Machine-learning estimates, not calculations

Calculations on S occupying one Si site adjacent to interstitial F in diamond cubic Si (space group Fd-3m) with ML-estimated HSE06 yield a binding energy of the complex formed via S_Si(0) + F_i(+1) → S_Si–F_i(+1) of 1.86 eV.
With ML-predicted HSE06, we obtain for a nearest-neighbor pair of a Fe_i interstitial and substitutional oxygen on the carbon sublattice in 3C-SiC (remark: shallow levels aren't counted) a (+2/+1) level measured from the valence band maximum of 1.42 eV.
With surrogate r2SCAN, we obtain for migration of interstitial Sn in ZnSe (space group F-43m) (zinc-blende, charge +2) a migration energy of 0.98 eV.
Calculations on the first-neighbour pair formed by the K interstitial and the Sn_Al substitutional defect in wurtzite AlN (space group P63mc) with surrogate HSE06 yield an energy lowering upon pairing, Sn_Al(-1) + K_i(+1) + e⁻ → Sn_Al–K_i(-1) of 1.2 eV.